Learned estimates of DFT results for materials that may not exist.

When the (001) Y2Te3 surface (Fddd, orthorhombic) is calculated with ML-r2SCAN, the ionisation energy is 5.22 eV.

When the (331) surface of Sr2AuScO6 (Fm-3m) is calculated with ML-r2SCAN, the ionisation energy is 5.26 eV.

We ran ML-r2SCAN+rVV10 on the (011) Th2COTe surface (Cccm, orthorhombic) and found that its ionisation energy is 4.14 eV.

When the (100) K2W4O13 surface (P-1, triclinic) is calculated with ML-r2SCAN, the ionisation energy is 6.30 eV.

We ran ML-r2SCAN on the (010) Sr6Nd6PaC5O14 surface (Cc, monoclinic) (remark: 4f levels left out) and found that its ionisation energy is 2.28 eV.

We ran ML-r2SCAN on the (103) BeIn2S4 surface (I-42m, tetragonal) and found that its ionisation energy is 6.55 eV.

We ran ML-r2SCAN on the (001) LiCdAlP2 surface (P2/m, monoclinic) and found that its ionisation energy is 3.97 eV.

When the (11-2) Ni2Pd3O8 surface (C2/m, monoclinic) is calculated with ML-r2SCAN+U+rVV10, the ionisation energy is 6.48 eV.

We ran ML-r2SCAN on the (111) CaZr2IrO8 surface (P42/n, tetragonal) and found that its ionisation energy is 6.24 eV.

When the (011) BaNiS2 surface (Cmcm, orthorhombic) is calculated with ML-r2SCAN, the ionisation energy is 3.97 eV.

When the (0001) surface of Sr3MgSb2O9 (P-3m1) is calculated with ML-r2SCAN, the ionisation energy is 4.37 eV.

When the (001) NiMoO4 surface (Imma, orthorhombic) is calculated with ML-r2SCAN+U+rVV10, the ionisation energy is 8.34 eV.

We ran ML-r2SCAN on the (10-11) surface of LiSnAuF10 (P-3m1) and found that its ionisation energy is 9.87 eV.

We ran ML-r2SCAN on the (010) HfTiO4 surface (Pnc2, orthorhombic) and found that its ionisation energy is 7.91 eV.

When the (010) surface of SiS (Cmc21) is calculated with ML-r2SCAN+rVV10, the ionisation energy is 5.15 eV.

We ran ML-r2SCAN+rVV10 on the (100) surface of AgSbTeS (Pnma) and found that its ionisation energy is 5.05 eV.

We ran ML-r2SCAN on the (101) Y2Au4O5 surface (Pnna, orthorhombic) and found that its ionisation energy is 5.24 eV.

We ran ML-r2SCAN+rVV10 on the (012) surface of BaCu2Te2 (Fddd) and found that its ionisation energy is 4.07 eV.

When the (001) Mg3Ga2TiO8 surface (P2/m, monoclinic) is calculated with ML-r2SCAN, the ionisation energy is 7.04 eV.

We ran ML-r2SCAN on the (310) Zn6V2O9 surface (C2/m, monoclinic) and found that its ionisation energy is 3.75 eV.

We ran ML-r2SCAN on the (11-2) PbCrTeO6 surface (C2, monoclinic) and found that its ionisation energy is 6.03 eV.

We ran ML-r2SCAN on the (100) ScGaS3 surface (Fddd, orthorhombic) and found that its ionisation energy is 6.31 eV.

When the (100) Mg4CaSe5 surface (I-4, tetragonal) is calculated with ML-r2SCAN+rVV10, the ionisation energy is 6.20 eV.

We ran ML-r2SCAN on the (10-2) Zn3Si2O7 surface (P21, monoclinic) and found that its ionisation energy is 7.27 eV.

We ran ML-r2SCAN on the (201) HoTa2O6 surface (Pnma, orthorhombic) (remark: 4f levels left out) and found that its ionisation energy is 3.28 eV.

When the (121) Al2HfO5 surface (Pbam, orthorhombic) is calculated with ML-r2SCAN, the ionisation energy is 7.09 eV.

We ran ML-r2SCAN on the (101) LiCaYMg3N4 surface (Pc, monoclinic) and found that its ionisation energy is 3.18 eV.

We ran ML-r2SCAN on the (110) CoHfN2 surface (I-42d, tetragonal) and found that its ionisation energy is 3.69 eV.

We ran ML-r2SCAN+rVV10 on the (10-10) InI3 surface (P-3c1, trigonal) and found that its ionisation energy is 6.61 eV.

When the (110) K2BaO2 surface (I-42d, tetragonal) is calculated with ML-r2SCAN+rVV10, the ionisation energy is 2.33 eV.

We ran ML-PBEsol on the (100) K2BiF5 surface (Pnma, orthorhombic) and found that its ionisation energy is 6.29 eV.

When the (110) Ca3AsP surface (Pm-3m, cubic) is calculated with ML-r2SCAN, the ionisation energy is 2.37 eV.